# Approximate values from a learned model for real and hypothetical materials

- Ba₃Ge₂Bi₂ [Immm, orthorhombic]: ML-r2SCAN+rVV10 enthalpy of formation -0.8 eV/atom
- Ta3In2 [I4/mmm]: ML-r2SCAN enthalpy of formation 0.0 eV/atom
- Na₂ZnTcF₁₁ [C2/m, monoclinic]: ML-r2SCAN+rVV10 enthalpy of formation -2.4 eV/atom
- ZrAl7FeAg [P4/mmm]: ML-r2SCAN enthalpy of formation -0.3 eV/atom